DyNaS2 (space group R-3m, rhombohedral) (temperature: 300 K) was studied in ML-r2SCAN+rVV10, where its κ_L equals 4.5 W/(m·K).